Machine-learning estimates, not calculations

Calculations on the I_O–V_Hf complex in HfO2 (hafnium(IV) oxide) (Pca21) with estimated HSE06 hybrid DFT (remark: shallow levels aren't counted) yield a (3+/+) thermodynamic transition level below the conduction band edge of 4.62 eV.

With surrogate HSE06 hybrid DFT, we obtain for the Cu_Ga–Hf_Ga complex in wurtzite gallium mononitride (P63mc) (remark: shallow levels aren't counted) a (0/−) thermodynamic transition level below the conduction band edge of 1.93 eV.

With ML-estimated HSE06 hybrid DFT, we obtain for the F_O–Mg_Ce complex in fluorite ceric oxide (remark: shallow levels aren't counted) a (+/−) thermodynamic transition level below the conduction band edge of 2.53 eV.

Calculations on the As_Hf–Ta_Hf complex in ordered Hf0.5Zr0.5O2 (Pc) (ordered arrangement of the alloy atoms) with estimated HSE06 hybrid DFT (remark: shallow levels aren't counted) yield a (2+/0) thermodynamic transition level below the conduction band edge of 2.25 eV.

With surrogate HSE06 hybrid DFT, we obtain for the Li_Zn–Sb_Zn complex in zincite (zinc monoxide) (remark: shallow levels aren't counted) a (+/0) thermodynamic transition level below the conduction band edge of 0.39 eV.

Calculations on the Cd_Al–Cl_O complex in sapphire (aluminum(III) oxide) with surrogate HSE06 hybrid DFT (remark: shallow levels aren't counted) yield a (0/2−) thermodynamic transition level below the conduction band edge of 0.07 eV.

With estimated HSE06 hybrid DFT, we obtain for the Ga_Al–Ta_Al complex in 2H-aluminium nitride (remark: shallow levels aren't counted) a (−/2−) thermodynamic transition level below the conduction band edge of 0.14 eV.

With surrogate HSE06 hybrid DFT, we obtain for Y on Al's site next to interstitial H in rhombohedral LaAlO3 (R-3c) (remark: shallow levels aren't counted) a (+/−) thermodynamic transition level below the conduction band edge of 1.14 eV.